Output of a DFT surrogate for known or invented materials

When CoCr2V3 (space group P4/mmm) is calculated with ML-r2SCAN meta-GGA, the log moment slope with log volume is 4.20.
When CuBi4Te7 (space group P-3m1) is calculated with ML-r2SCAN+rVV10, the density is 7.75 g/cm³.